At the ML-r²SCAN level, tetragonal Pd12Y3Sb [P4/mmm, #123] shows a cohesive energy of 4.76 eV per atom.
According to ML-r²SCAN, orthorhombic BiZr2C [Cmcm, #63] has an elastic stiffness C44 of 49.6 GPa.
According to ML-r²SCAN+rVV10, Ga2Ag8AuSe6 [P-42m] has an elastic stiffness C13 of 58 GPa.
At the ML-r²SCAN+rVV10 level, the (11-20) surface plane of hexagonal BeScCCl [P63mc, #186] (from the bulk band edges) shows a CBM depth below vacuum of 3.16 eV.
According to ML-r²SCAN, Va_V^{0} in orthorhombic VP2N5 [I212121, #24] (V-rich limit) has an E_f (unrelaxed) of 11.3 eV.
According to ML-r²SCAN, tetragonal Cr2Ga3IrLa3 [I4/mmm, #139] has an Im ε_inter at ħω = 0.5 eV of 40.4.
According to ML-r²SCAN+rVV10, C6H4N2S3 [Cc] has an elastic modulus of 16.0 GPa.
According to ML-r²SCAN, tetragonal ThOS (thorium oxysulfide) [P4/nmm, #129] has a zero-point energy correction of 45.7 meV/atom.
At the ML-HSE06 level, rhombohedral Al4ZnAs4S [R3m, #160] shows an optical refractive index of 2.75.
At the ML-r²SCAN+rVV10 level, monoclinic BiYS3 [P21/m, #11] (at T = 300 K) shows a volumetric specific heat at constant volume of 1.46 MJ/(m³ K).
According to ML-r²SCAN+rVV10, orthorhombic Sn4CaSe5 [Immm, #71] has an electron effective mass along [001] of 0.36 mₑ.
At the ML-r²SCAN level, BaLaPd8B2 [P6/mmm] shows a transverse contraction ratio of 0.327.
At the ML-r²SCAN shifted to the HSE06 gap+SOC level, monoclinic C8H20I4O2Pb [P21/c, #14] shows a direct absorption edge (α = 10 μm⁻¹) of 2.78 eV.
According to ML-r²SCAN, rhombohedral PdCaBa3Se6 [R-3c, #167] (at T = 300 K) has a lattice thermal conductivity at a grain size of 100 nm of 1.32 W m⁻¹ K⁻¹.
According to ML-r²SCAN+rVV10, orthorhombic EuRbS [Pnma, #62] has an electron effective mass along [001] of 0.58 mₑ.
At the ML-r²SCAN level, Ba4TcO6 [P4/mmm] (at 300 K) shows a median group velocity of heat-carrying phonons of 2.35 km s⁻¹.